Estimated by a model fitted to DFT

Q: What does ML-r²SCAN+rVV10 give for InBi(001) (P4/nmm) deposited on Ti3Se4(10-10) (P63/m)?
A: The work of separation is 0.82 J m-2.